ML estimates

ML-r2SCAN run on tetragonal Cr1 Cu6 Ge2 (space group #123) finished: colour parameter L* = 81.8
ML-r2SCAN run on monoclinic Ge3 Si1 Sr2 (space group #8) finished: colour parameter L* = 72.7
ML-r2SCAN run on rhombohedral In2 Pt5 (space group #166) finished: colour parameter L* = 82.0
ML-r2SCAN run on tetragonal Cu1 La1 Pd1 Si2 (space group #119) finished: colour parameter L* = 72.2
ML-r2SCAN run on cubic Ge1 Ho15 Ir6 Mo3 Tc4 (space group #217) finished: colour parameter L* = 76.9
ML-r2SCAN run on hexagonal P2 Se1 Ti6 (space group #189) finished: colour parameter L* = 80.8
ML-r2SCAN run on tetragonal Cu4 Ga3 S4 (space group #139) finished: colour parameter L* = 58.6
ML-r2SCAN run on tetragonal Mg4 Pt5 Zr1 (space group #99) finished: colour parameter L* = 83.2
ML-r2SCAN run on hexagonal Au1 B1 Ca1 Pd3 (space group #191) finished: colour parameter L* = 80.3
ML-r2SCAN+rVV10 run on monoclinic O2 Pb1 Sc3 (space group #12) finished: colour parameter L* = 73.7
ML-r2SCAN run on rhombohedral C4 Mo1 Zr3 (space group #166) finished: colour parameter L* = 71.1
ML-r2SCAN run on rhombohedral Al11 Ga6 Hf6 Sc1 (space group #166) finished: colour parameter L* = 80.5